Properties predicted by machine learning for possibly hypothetical materials (not calculations).

V_N in CoAl2Ca7N8 in P-1 was studied in ML-r²SCAN with HSE06 band edges (remark: further charges may be stable), where its transition level above valence band (+1/0) equals 1.6 eV.
Within ML-r²SCAN+rVV10, AgZn2ScBaSe5 in C2/m is found to have a formation energy of -1.3 eV per atom.
Within ML-r²SCAN+rVV10, amorphous Ge66In26Zn8 oxide (remark: a learned potential made the glass) is found to have a formation energy of -1.7 eV/atom.
Zn_i in gallium(III) telluride (Ga2Te3) in Cc was studied in ML-r²SCAN with HSE06 band edges (remark: further charges may be stable), where its transition level above valence band (0/-1) equals 1.2 eV.
Within ML-DFT-r2SCAN, neutral V_N in Zr5C3N2 in R-3m (in the nitrogen-rich limit) is found to have a formation energy of 3.4 eV.
A (211) slab of NiTeO4 in Imma was studied in ML-r²SCAN+rVV10, where its ionization energy equals 6.9 eV.
NbTaIrO7 in Pna21 was studied in ML-DFT-r2SCAN, where its plasma frequency equals 1.0 eV.
Within ML-HSE06 with spin–orbit coupling, the MgSe0.625S0.375–In0.4375Al0.5625As0.75P0.25 heterointerface (substrate: Hg0.375Mg0.625S(001)) (remark: this method failed a lab check) is found to have an electron barrier from the first layer into the second of -0.1 eV.
Within ML-r²SCAN+U, TiNi3O5 in P21/m is found to have a bulk modulus of 181 GPa.
Zr3La2O9 in P21/m was studied in ML-r²SCANh, where its electronic permittivity equals 4.3.
Within an ML model of a dielectric-dependent hybrid with spin–orbit coupling, Sr0.5Ca0.5SnO3/KNb0.75Sb0.25O3 on La0.5Bi0.5LuO3(001) (remark: this method failed a lab check) is found to have a hole barrier from the first layer into the second of -0.6 eV.
Within ML-r²SCAN+rVV10, SrPbLi2I8 in P-1 is found to have a hole mass of 1.4 m_e.
Within ML-r²SCAN+rVV10, orthorhombic TiSi(110) on a CaCu5-type ThIr5(10-10) substrate, lattice match 4 (remark: this method failed a lab check) is found to have a work of separation of 4.2 J/m².
Al3AgAs2Te2 in Fmm2 was studied in ML-DFT-r2SCAN, where its hole mass equals 0.5 m_e.
cubic Ge(111) with a tetragonal BaSrTi2O6(110) [perovskite (100)] overlayer was studied in ML-r²SCAN+rVV10 with HSE06 band edges, where its valence offset (film less substrate) equals -2.9 eV.
Al2Ni2Se5 in P-3m1 was studied in ML-r²SCAN+rVV10 (remark: without LO-TO splitting), where its highest zone-center phonon equals 450 cm⁻¹.
ZnMn5S8 in F-43m was studied in ML-DFT-r2SCAN, where its formation energy equals -0.9 eV per atom.
Interstitial F in SrTa2SiOF14 in P-1 was studied in ML-r²SCAN+rVV10 with HSE06 band edges (remark: further charges may be stable), where its transition level above valence band (0/-1) equals 2.7 eV.
a Pt(001) coating on β-YF3-structured YF3(001) was studied in ML-r²SCAN+rVV10 (remark: this method failed a lab check), where its work of separation equals 0.7 J/m².
Within ML-RPBE, a (001) slab of YCoSiRh2 in Cmmm is found to have an adsorption energy of S by RPBE of -2.4 eV.
Within ML-DFT-r2SCAN, Al2AsP in Pmn21 is found to have a mean lattice thermal conductivity with one isotope of each element at 300 K by the Boltzmann equation in r2SCAN of 54 W/(m K).
Ga5RuCo4 in P4/mmm was studied in ML-DFT-r2SCAN, where its shear modulus equals 98 GPa.
Within ML-r²SCAN+rVV10, RaAs2O6 in C2 is found to have an estimated band gap of 3.7 eV.
Within ML-DFT-r2SCAN, a (10-10) slab of MoV3N4 in P63/mmc is found to have an adsorption energy of N by r2SCAN of -1.2 eV.
Within ML-r²SCAN+rVV10 with HSE06 band edges, R-3m KNdS2(10-14) on P-3m1 HfS2(0001) (remark: 4f levels left out) is found to have a valence offset (film less substrate) of 1.1 eV.
cubic K2O(111) on a tetragonal BaS3(100) substrate, lattice match 2 was studied in ML-r²SCAN+rVV10 (remark: this method failed a lab check), where its work of separation equals 0.3 J/m².
Co3W/a-SiO2 was studied in ML-DFT-r2SCAN (remark: a learned potential made the glass; this method failed a lab check), where its effective work function equals 4.3 eV.
Within ML-DFT-r2SCAN, the (211) surface of Ag2Re4Si5 in Ibam is found to have a surface energy of 1.7 J/m².
H_i in bismuth vanadate (BiVO4) in I41/amd was studied in ML-DFT-HSE06 (remark: further charges may be stable), where its transition level above valence band (+1/0) equals 2.6 eV.
Ag_Cr in Cr2BiAgO8 in P-3m1 was studied in ML-r²SCAN with HSE06 band edges (remark: further charges may be stable), where its transition level above valence band (+1/0) equals 1.0 eV.
Within ML-DFT-r2SCAN, ZnMn6Sb in P-6m2 is found to have an estimated band gap of 0.0 eV.
Within an ML model of a learned potential, amorphous Ge0.08Si0.09Se0.83 is found to have a density of 3.8 g/cm³.